Lab notebook, p. 12: SnHg3Se4, ML-estimated electron work function = 5.50 electron-volts
# ML-estimated work function φ of Mn0.94V0.06: 4.32 electronvolts